## Zr12.2Hf11.9Al6.8Ta3.1O66 glass
ML-DFT-r2SCAN results
remark: a learned potential made the glass
zero-frequency dielectric constant: 18.8